# Learned estimates of DFT results for possibly hypothetical materials

Cu-N-Ti-Ni glass (14 at.% N, 13 at.% Ti and 11 at.% Ni, balance Cu) was studied in ML-r²SCAN (remark: a learned potential made the glass; the modulus is about 15% above a fully relaxed glass's), where its Young's modulus equals 101 GPa. Within ML-r2SCAN+rVV10, amorphous Ba65Al21Ti14 oxide (remark: a learned potential made the glass) is found to have a Young's modulus of 49.9 GPa. amorphous N58Zr22Hf20 oxynitride with 47% N was studied in ML-r2SCAN+rVV10 (remark: a learned potential made the glass), where its Young's modulus equals 81 GPa. amorphous As40Ge14Ag12Se34 was studied in ML-r2SCAN+rVV10 (remark: a learned potential made the glass), where its Young's modulus equals 30.6 GPa. Within ML-r²SCAN, Co-Hf-B-Sc glass (18 at.% Hf, 17 at.% B and 7 at.% Sc, balance Co) (remark: a learned potential made the glass; the modulus is about 15% above a fully relaxed glass's) is found to have a Young's modulus of 146 GPa. amorphous In72Ti19Nb9 oxide was studied in ML-r2SCAN+rVV10 (remark: a learned potential made the glass), where its Young's modulus equals 107 GPa. amorphous Zr65Au22La13 oxide was studied in ML-r2SCAN+rVV10 (remark: a learned potential made the glass), where its Young's modulus equals 109 GPa. Within ML-r²SCAN, amorphous Ge48B22Zr30 (remark: a learned potential made the glass; the modulus is about 15% above a fully relaxed glass's) is found to have a Young's modulus of 111 GPa.